Machine-learning estimates, not calculations

{"compound": "film of strontium (111) on calcium carbonate (101̄4)", "method": "estimated r²SCAN+rVV10", "remark": "this method failed a lab check: a work of adhesion's change between two substrates", "work of separation [J/m²]": 0.6}
{"compound": "iridium (111)/VTc (111) stack", "method": "estimated r²SCAN+rVV10", "work of separation [J/m²]": 5.6}
{"compound": "PtSn₂ (110)/tetragonal molybdenum dioxide (100) stack", "method": "estimated r²SCAN+rVV10", "work of separation [J/m²]": 0.6}
{"compound": "magnesium (0001)/SrMg₂Sb₂ (0001) stack", "method": "estimated r²SCAN+rVV10", "remark": "this method failed a lab check: work of separation", "work of separation [J/m²]": 0.7}
{"compound": "palladium (100)/neodymium oxide (0001) stack", "method": "estimated r²SCAN+rVV10", "remark": "this method failed a lab check: work of separation", "work of separation [J/m²]": 1.5}
{"compound": "niobium monoxide (110)/KHoS₂ (101̄4) stack", "method": "estimated r²SCAN+rVV10", "remark": "this method failed a lab check: work of separation", "work of separation [J/m²]": 1.3}
{"compound": "cadmium chloride (0001)/calcium orthogermanate (100) stack", "method": "estimated r²SCAN+rVV10", "work of separation [J/m²]": 0.3}
{"compound": "Im-3m Na(111) on Fm-3m Au(111)", "method": "estimated r²SCAN+rVV10", "work of separation [J/m²]": 1.6}
{"compound": "thallium (101̄0)/rhombohedral lanthanum aluminate (011̄2) stack", "method": "estimated r²SCAN+rVV10", "remark": "this method failed a lab check: work of separation", "work of separation [J/m²]": 0.9}
{"compound": "scandium antimonide (100)/tetragonal lead titanate (210) stack", "method": "estimated r²SCAN+rVV10", "remark": "this method failed a lab check: work of separation", "work of separation [J/m²]": 1.6}
{"compound": "iron (111)/sodium oxide (111) stack", "method": "estimated r²SCAN+rVV10", "remark": "this method failed a lab check: work of separation", "work of separation [J/m²]": 2}
{"compound": "thorium (100)/ThNi₂ (0001) stack", "method": "estimated r²SCAN+rVV10", "work of separation [J/m²]": 3.9}